Surrogate-model predictions for materials that may not exist (not simulated directly):

Calculations on triclinic Rb3LiU2Ag2Br16 (P-1, triclinic) with ML-r2SCAN+U+rVV10 yield a formation energy of -1.39 eV/atom.

Calculations on orthorhombic PtO2(010) deposited on cubic Nb3Sn(100) with ML-r2SCAN+rVV10 (remark: this method failed a lab check) yield a work of separation of 5.89 J/m².

Calculations on tetragonal MnCoIr4Sn2 (P4/mmm, tetragonal) with ML-r²SCAN yield a plasma frequency of 4.43 eV.

With ML-HSE06, we obtain for the (10-10) trigonal BaMg2S3 surface (P-3m1, trigonal) (from the bulk band edges) an ionization potential of 4.95 eV.

Calculations on trigonal NaTlNiF6 (P-31c, trigonal) with ML-HSE06 yield a predicted band gap of 4.04 eV.

Calculations on orthorhombic Ca12Mg2Al3InGa6 (Cmmm, orthorhombic) with ML-r²SCAN yield a shear modulus of 25.3 GPa.

Calculations on a monoclinic SrAl4O7(001)/cubic InSb(110) junction with ML-r2SCAN+rVV10 with HSE06 band edges yield a valence offset (film less substrate) of -3.15 eV.

With ML-r2SCAN+D4, we obtain for the (110) cubic Y3Al5S12 surface (Ia-3d, cubic) an ionization potential of 6.12 eV.

With ML-r²SCAN, we obtain for the (010) orthorhombic SrCuSn2 surface (Cmcm, orthorhombic) a surface energy of 0.72 J/m2.

Calculations on a pair of Au_Ga and Ga_Au antisite defects in orthorhombic MgAuGa (Pnma, orthorhombic) (charge: 0) with ML-r²SCAN yield an energy to exchange two nearby atoms of 0.53 eV.

Calculations on Fm-3m Xe(110) on P4mm BaTiO3(210) with ML-r2SCAN+rVV10 with HSE06 band edges yield a valence offset (film less substrate) of -2.06 eV.

Calculations on the (001) surface of Sc2ZrSnB (P4/mmm) with ML-r²SCAN yield a surface energy of 1.52 J/m2.

Calculations on YMgRh3Zn (R3m) with ML-r²SCAN yield a bulk modulus of 140 GPa.

With ML-r²SCAN, we obtain for the (110) surface of BiInSnO6 (P42nm) an ionization potential of 7.39 eV.

Calculations on Mo-doped Ti at 500 K with ML-r²SCAN yield a free energy of segregation to grain boundaries of -0.40 eV.

With ML-r²SCAN, we obtain for V3Ir on Si(001), with segregated Mo an interface energy of 0.92 J/m².